{"compound": "TbNb13", "space_group": "#226", "method": "ML-r²SCAN", "plasma frequency ωp [eV]": 4.61}
{"compound": "Mg3Zn2Ga", "space_group": "#123", "method": "ML-r²SCAN", "plasma frequency ωp [eV]": 8.97}
{"compound": "Sc2Nb2O3", "space_group": "#136", "method": "ML-r²SCAN", "plasma frequency ωp [eV]": 3.31}
{"compound": "La2NiRh4As3", "space_group": "#115", "method": "ML-r²SCAN", "plasma frequency ωp [eV]": 2.35}
{"compound": "NbPt2Au", "space_group": "#139", "method": "ML-r²SCAN", "plasma frequency ωp [eV]": 3.83}
{"compound": "Ca2Ti7AgAs7Pd14", "space_group": "#123", "method": "ML-r²SCAN", "plasma frequency ωp [eV]": 2.29}
{"compound": "V2Cr4Al3B3", "space_group": "#15", "method": "ML-r²SCAN", "plasma frequency ωp [eV]": 1.73}
{"compound": "Mg6Ga5Cu2Pt4", "space_group": "#65", "method": "ML-r²SCAN", "plasma frequency ωp [eV]": 5.45}
{"compound": "Mg14GaSn", "space_group": "#38", "method": "ML-r²SCAN", "plasma frequency ωp [eV]": 5.44}
{"compound": "Ta12V5Rh3", "space_group": "Ama2", "method": "ML-r2SCAN, from the Fermi surface", "average plasma frequency ωp [eV]": 2.53}
{"compound": "Fe3Pd5", "space_group": "#123", "method": "ML-r²SCAN", "plasma frequency ωp [eV]": 6.06}
{"compound": "Ta13Mo3", "space_group": "#187", "method": "ML-r²SCAN", "plasma frequency ωp [eV]": 6.02}
{"compound": "CsCePdS3", "space_group": "#12", "method": "ML-r2SCAN+rVV10", "plasma frequency ωp [eV]": 1.46}
{"compound": "Mg2Ni3Si", "space_group": "#213", "method": "ML-r²SCAN", "plasma frequency ωp [eV]": 2.70}
{"compound": "SrAu5In2", "space_group": "#71", "method": "ML-r²SCAN", "plasma frequency ωp [eV]": 5.36}
{"compound": "Nb5V", "space_group": "#65", "method": "ML-r²SCAN", "plasma frequency ωp [eV]": 4.88}
{"compound": "La4HgTe3", "space_group": "Cmmm", "method": "ML-r2SCAN+rVV10", "plasma frequency ωp [eV]": 2.16}
{"compound": "Ti18Si17Ge2Ru3Pt", "space_group": "#224", "method": "ML-r²SCAN", "plasma frequency ωp [eV]": 1.98}
{"compound": "Ca6Ti2Ni2Se9S3", "space_group": "#115", "method": "ML-r²SCAN", "plasma frequency ωp [eV]": 1.69}
{"compound": "Zr8FeIr3", "space_group": "#21", "method": "ML-r²SCAN", "plasma frequency ωp [eV]": 2.44}
{"compound": "SiAu4", "space_group": "#87", "method": "ML-r²SCAN", "plasma frequency ωp [eV]": 5.11}
{"compound": "Ca2MgPd6", "space_group": "#225", "method": "ML-r²SCAN", "plasma frequency ωp [eV]": 4.02}
{"compound": "Ge5RhIn4", "space_group": "#123", "method": "ML-r²SCAN", "plasma frequency ωp [eV]": 6.03}
{"compound": "Fe2CoPt5", "space_group": "#123", "method": "ML-r²SCAN", "plasma frequency ωp [eV]": 5.37}